# Surrogate-model predictions for materials that may not exist

Formula & Symmetry & Theory & Remark & Highest phonon wavenumber at q = 0 (without LO–TO splitting) [cm^-1] \\
\hline
Si₂₂SbRu₁₄Pt & #8 & ML-r²SCAN & without LO-TO splitting & 473 \\
ZnGa₂SiN₄ & #31 & ML-GGA-PBEsol & without LO-TO splitting & 816 \\
Y₂AuS & #63 & ML-r²SCAN & without LO-TO splitting & 261 \\
Ba3CaIr2O9 & P-3m1 & ML-r²SCAN & without LO-TO splitting & 744 \\
AuSn₂ & #225 & ML-r²SCAN & without LO-TO splitting & 115 \\
Y2ThGeAs2 & Cmcm & ML-r²SCAN & without LO-TO splitting & 213 \\
Ba₆Ni₅O₁₅ & #155 & ML-PBEsol+U & without LO-TO splitting & 654 \\
Zn₂MoO₄(CO₃) & #4 & ML-r²SCAN & without LO-TO splitting & 1494 \\
Si₅SnBi₂Sb₂O₁₈ & #6 & ML-r²SCAN & without LO-TO splitting & 1127 \\
SrCaBe(SO₄)F₄ & #119 & ML-r2SCAN+rVV10 & without LO-TO splitting & 1180 \\
Sr₃Ti₂O₇ & #139 & ML-r2SCANh & without LO-TO splitting & 683 \\
RbTlSnBr₄ & #107 & ML-HSEsol & without LO-TO splitting & 153 \\
LiLuO₂ & #166 & ML-HSE & without LO-TO splitting & 559 \\
YIr(BO3)2 & C2 & ML-r2SCAN0 & without LO-TO splitting & 1384 \\
Tl2Mn(Sn2P2O7)2·2H2O & P-1 & ML-r2SCAN+U & without LO-TO splitting & 3172 \\
NaHoSe2 & R-3m & ML-HSEsol & without LO-TO splitting & 197 \\